# ML estimates for real and hypothetical materials (not calculations)

We ran ML-r²SCAN on YCuSi2 [I4/mmm] and found that its resistivity ρ at 300 K is 25 μΩ cm.
We ran ML-r²SCAN on an isolated Ca solute atom in Cr [Im-3m] and found that its solution energy relative to the elemental solute is 3.7 eV.
When Li2NiSn [F-43m] is calculated with ML-r²SCAN, the predicted bandgap is 0.0 eV.
When a rhombohedral LiCoO2(10-14)/pyrite-type PtAs2(100) stack is calculated with ML-r²SCAN+rVV10 (remark: this method failed a lab check), the work of separation (WoS) is 1.1 J/m^2.
We ran ML-r²SCAN+rVV10 on Sr14Sb11N6 [Pmmn] and found that its G is 26 GPa.
We ran ML-r²SCAN+rVV10 on BL Ta4Ni2PdSe12 (remark: this method failed a lab check) and found that its reversible work of separation per unit interface area is 0.34 J/m^2.
When Pt(111) on KBr(110) (rock salt structure) is calculated with ML-r²SCAN+rVV10 with HSE06 band edges, the Schottky barrier Φn is 2.9 eV.
When a-Pb21.2La8.2B5.7W5.7O59.2 is calculated with ML-r²SCAN+rVV10 (remark: a learned potential made the glass), the E_form is -2.2 eV/atom.
We ran ML-r²SCAN on La2Mg4FePd [Amm2] and found that its predicted bandgap is 0.0 eV.
We ran ML-r²SCAN+rVV10 with HSE06 band edges on the Au(111)/ML α-In2Se3 (tetrahedral In down) contact (remark: this method failed a lab check) and found that its Schottky barrier Φn is 0.6 eV.
We ran an ML model of a dielectric-dependent hybrid + spin-orbit coupling on the interface of β-Al0.75In0.5Ga0.75O3 with β-(AlxGa1−x)2O3 (x = 0.75) on β-Al1.5Ga0.5O3(−201) (remark: this method failed a lab check) and found that its VBO (first layer relative to the second layer) is 0.8 eV.
We ran ML-HSE06 + spin-orbit coupling on the interface of AlxGa1−xAs (x = 0.375) with AlxGa1−xAs (x = 0.5) on InP(001) (remark: this method failed a lab check) and found that its VBO (first layer relative to the second layer) is 0.1 eV.
We ran ML-r²SCAN on LaMg11In [C2/m] and found that its bare plasma frequency ωpl is 4.0 eV.
We ran ML-r²SCAN+rVV10 on BeZnCdSe3 [C2] and found that its enthalpy of formation is -0.8 eV/atom.
We ran ML-r²SCAN on a-Hf18.4Zr6.2Ti5.3Ta3O67.2 (remark: a learned potential made the glass) and found that its total dielectric constant (electronic + ionic) is 21.
We ran ML-DD-r²SCANH with spin-orbit coupling on CaAsPO6 [P-6c2] and found that its predicted bandgap is 8.0 eV.
We ran ML-r²SCAN+rVV10 on HgAs4Se7 [C2/m] and found that its G is 18 GPa.
When the a-SiO2/a-HfO2 heterostructure with a ternary oxide interlayer of 75 cation% W and 25 cation% Ta is calculated with ML-r²SCAN (remark: a learned potential made the glass; this method failed a lab check; the HfO2 is largely crystalline), the ΔVt is -0.22 V.
We ran ML-r²SCAN+rVV10 on BL LaS3 (remark: this method failed a lab check) and found that its reversible work of separation per unit interface area is 0.30 J/m^2.
When PbAlRh2 [R3m] is calculated with ML-r²SCAN+rVV10, the G is 41 GPa.
When BaCl2 [Pnma] is calculated with ML-r²SCAN, the isotropic average of the lattice thermal conductivity tensor at 300 K without isotopic disorder (phonon Boltzmann equation, r2SCAN meta-GGA) is 0.9 W/(m·K).
When V2ZnSi3 [P4/mmm] is calculated with ML-r²SCAN, the enthalpy of formation is -0.3 eV/atom.
When LiCu3TiS4 [P-43m] is calculated with ML-r²SCAN (remark: without LO-TO splitting), the ω_max(Γ) is 465 cm-1.
We ran ML-HSE06 + spin-orbit coupling on the interface of AlAs with InxGa1−xAs (x = 0.125) on InAs(110) (remark: this method failed a lab check) and found that its CBO (second layer relative to the first layer) is -0.8 eV.